Neural-network predictions for known or invented materials (not simulated directly)

ML-r²SCAN+rVV10 run on ScLaAu2Si2 (P4/mbm) finished: elastic tensor component C33 = 149 GPa
ML-r2SCAN run on Nb2LaN4 (Cmcm) finished: elastic tensor component C33 = 421 GPa
ML-r2SCAN run on Ga2InZn2 (P6_3/mmc) finished: elastic tensor component C33 = 96 GPa
ML-r²SCAN+U run on Ti6Cu7O19 (P-1) finished: elastic tensor component C33 = 234 GPa
ML-r²SCAN+rVV10 run on La3Sb2O (Immm) finished: elastic tensor component C33 = 115 GPa
ML-r2SCAN run on V2AsC (R-3m) finished: elastic tensor component C33 = 345 GPa
ML-r²SCAN+rVV10 run on In2Ag2GeS6 (Cc) finished: elastic tensor component C33 = 64 GPa
ML-r2SCAN run on Pd9Ni3AlCa15 (Amm2) finished: elastic tensor component C33 = 67 GPa
ML-r2SCAN run on PdCa (Cmcm) finished: elastic tensor component C33 = 84 GPa
ML-r2SCAN run on Ni2FeNb2Mn3 (P3m1) finished: elastic tensor component C33 = 276 GPa
ML-r2SCAN run on Nb4LaKO12 (Amm2) finished: elastic tensor component C33 = 254 GPa
ML-r2SCAN run on La2Pd3IrGe4 (P-4m2) finished: elastic tensor component C33 = 162 GPa